ML-r2SCAN+rVV10 gives Ga₄MgAs₄Se (R3m) a phonon free energy at 200 K of 11.4 meV per atom.